Machine-learning estimates, not calculations

ML-predicted HSE06 gives a cobalt atom at an interstitial site beside phosphorus on the carbon site in 4H-SiC (remark: shallow levels aren't counted) a thermodynamic +3/+2 level above the valence band of 0.04 eV.

estimated HSE06 gives a F_i interstitial beside beryllium substituting for aluminum in theta-Al2O3 (remark: shallow levels aren't counted) a 0/-1 level, VBM-referenced of 1.75 eV.